Estimated by a model fitted to DFT

compound & method & remark & result \\
\hline
Pm-3m Ti3InN(100) on Fm-3m BaS(100) & ML-predicted r2SCAN+rVV10 & this method failed a lab check: work of separation & work per unit area to separate the interface into two free surfaces 0.87 J/m^2 \\
Fm-3m HfN(100) on Fd-3m YIr2(111) & ML-predicted r2SCAN+rVV10 & - & work per unit area to separate the interface into two free surfaces 2.75 J/m^2 \\
Fm-3m Li3Sb(110) on F-43m CdS(110) & ML-predicted r2SCAN+rVV10 & - & work per unit area to separate the interface into two free surfaces 0.82 J/m^2 \\
PdCoO2(01-15)/HfSi(210) interface & ML-predicted r2SCAN+rVV10 & - & work per unit area to separate the interface into two free surfaces 3.21 J/m^2 \\
PdCu3(110)/TiSi2(010) [Cmcm] interface & ML-predicted r2SCAN+rVV10 & - & work per unit area to separate the interface into two free surfaces 3.96 J/m^2 \\
Tb(10-11)/TiO2(101) [I41/amd] interface & ML-predicted r2SCAN+rVV10 & this method failed a lab check: work of separation & work per unit area to separate the interface into two free surfaces 2.74 J/m^2 \\
Pnma LaLuO3(111) on Immm RbO(011) & ML-predicted r2SCAN+rVV10 & - & work per unit area to separate the interface into two free surfaces 0.69 J/m^2 \\
LaFeO3(100)/YScO3(100) interface & ML-predicted r2SCAN+rVV10 & - & work per unit area to separate the interface into two free surfaces 3.08 J/m^2 \\
Yb(100)/Nb2GaC(0001) interface & ML-predicted r2SCAN+rVV10 & - & work per unit area to separate the interface into two free surfaces 2.56 J/m^2 \\
V(110) on Zr-terminated ZrB2(0001) (aluminium diboride type) & ML-predicted r2SCAN+rVV10 & this method has passed no lab check, and failed one on pairs that react & reversible work per unit area to separate the interface into two free surfaces 4.44 J/m^2 \\
PdHg(101)/ZrRu(100) interface & ML-predicted r2SCAN+rVV10 & - & work per unit area to separate the interface into two free surfaces 3.25 J/m^2 \\
Ca(111) on Sc2Si2O7(110) (thortveitite type) & ML-predicted r2SCAN+rVV10 & this method failed a lab check: a work of adhesion's change between two substrates & reversible work per unit area to separate the interface into two free surfaces 1.13 J/m^2 \\